Machine-learning estimates, not calculations

estimated r2SCAN+rVV10 gives Cu2GeTe3(101) [Imm2] covered by La(0001) [P6_3/mmc] an ideal work of separation of 2.1 J m⁻².
estimated r2SCAN+rVV10 gives P21 Te2O5(10-1) on Fm-3m K2Se(111) an ideal work of separation of 0.7 J m⁻².